Estimates, from a fitted model

For each compound: ML-estimated ionization energy [eV]; ML-estimated Debye temperature [K]; ML-estimated heat of formation [eV/atom]; ML-estimated band gap [eV]
BaZnSF: 4.9 285 -2.47 3.14
Cs2Sn2Te3I6Cl6: 6.2 119 -0.86 1.68
PSe3Br: 6.0 149 -0.18 1.95
Zn1.36Sn0.64N2: 5.7 464 -0.14 1.43
K2LiSb: 2.9 204 -0.56 1.28
AgMnSe2F6: 7.1 215 -1.73 3.53